Surrogate-model predictions

ML-r²SCAN+rVV10 run on hexagonal La (0001)/trigonal Co2AlSi2 (01-11) finished: work of separation per unit area = 2.74 J/m²
ML-r²SCAN+rVV10 run on Al (111)–Al-terminated Ti2AlC (0001) interface (remark: this method has passed no lab check, and failed one on pairs that react) finished: interface separation energy = 2.07 J/m²
ML-r²SCAN+rVV10 run on Fm-3m HoTe(100) on Fd-3m LaRh2(100) finished: work of separation per unit area = 2.1 J/m²
ML-r²SCAN+rVV10 run on cubic VRh3 (100)/tetragonal InGaSb2 (100) [zincblende (110)] (remark: this method failed a lab check: work of separation) finished: work of separation per unit area = 2.81 J/m²
ML-r²SCAN+rVV10 run on tetragonal NbTe4 (100)/tetragonal Bi2O2Te (101) (remark: this method failed a lab check: work of separation) finished: work of separation per unit area = 0.38 J/m²
ML-r²SCAN+rVV10 run on P63/mmc Ti2AlC(0001) on Pm-3m YbHg(110) finished: work of separation per unit area = 2.78 J/m²
ML-r²SCAN+rVV10 run on orthorhombic Ta3S2 (010)/cubic TiW (110) [bcc (110)] finished: work of separation per unit area = 2.46 J/m²
ML-r²SCAN+rVV10 run on P21/m Ta2Se3(10-1) on Fm-3m Th(100) finished: work of separation per unit area = 1.66 J/m²
ML-r²SCAN+rVV10 run on hexagonal Re (10-11)/cubic Ar (110) (remark: this method failed a lab check: work of separation) finished: work of separation per unit area = 0.1 J/m²
ML-r²SCAN+rVV10 run on tetragonal Nb5Te4 (100)/tetragonal Ti3Ge (101) finished: work of separation per unit area = 1.66 J/m²
ML-r²SCAN+rVV10 run on cubic Cu (110)/cubic LaMg3 (100) finished: work of separation per unit area = 2.34 J/m²
ML-r²SCAN+rVV10 run on tetragonal BaWO4 (001)/hexagonal MoSe2 (0001) finished: work of separation per unit area = 0.34 J/m²